Estimated by a model fitted to DFT

[ML-predicted HSE06] wurtzite GaN [P63mc], complex of the Ag-on-Ga substitution and O substituting for N at nearest-neighbour separation: binding energy for E_F pinned at the conduction band's bottom = 1.64 eV
[ML-predicted HSE06] silicon, vacancy of Si next to interstitial Cu: stabilization energy of the pair in v_Si(-2) + Cu_i(+1) → v_Si–Cu_i(-1) = 2.03 eV
[ML-predicted HSE06] monoclinic HfO2, nearest-neighbour configuration of N at an interstitial site and the K_Hf substitutional defect: binding energy of the pair in charge state -1 = 2.53 eV
[ML-HSE06] monoclinic ZrO2, Co_i defect paired with Ca occupying one Zr site at nearest-neighbour distance: energy gain upon Ca_Zr(-2) + Co_i(-1) → Ca_Zr–Co_i(-3) = 0.1 eV
[ML-predicted HSE06] 4H-SiC, Cr_i defect directly beside Ti occupying one Si site: binding energy in the neutral charge state = 1.13 eV
[ML-predicted HSE06] zinc-blende InP, interstitial C atom next to Lu on the In sublattice: E_B (neutral) = 0.38 eV
[ML-estimated HSE06] cubic In2O3, Co_i-H_i complex: complex binding energy for total charge +2 = -0.18 eV
[estimated HSE06] periclase (MgO), Sc occupying one Mg site next to Co at an interstitial site: charge-conserving binding energy for Sc_Mg(+1) + Co_i(0) → Sc_Mg–Co_i(+1) = 0.26 eV